Gd₄SrO₇ in C2/c, gadolinium vacancy (V_Gd), growth conditions giving the lowest defect formation energy by ML-r2SCAN with HSE06 band edges (remark: further charges may be stable) -> defect formation energy with E_F halfway between the VBM and CBM 1.7 eV